Rough figures, taken from calculations and perturbed at random

[approximate HSE06] HfSiO4 [I41/amd], Ti_Hf-H_i pair: energy of the 0/-2 transition above the valence band top = 5.18 eV
[approximate HSE06] α-Al2O3, V_O-H_i pair: -1/-3 level relative to the VBM = 8.1 eV
[approximate HSE06] C [Fd-3m], Ge_C-Sn_C complex (remark: Ge_C–Sn_C(+1) may not be converged; Ge_C–Sn_C(0) may not be converged): ε(+1/0) above the valence band maximum = 1.48 eV
[approximate HSE06] wurtzite BeO, vacancy of O next to a vacancy of O: ε(-1/-2) − E_V = 8.29 eV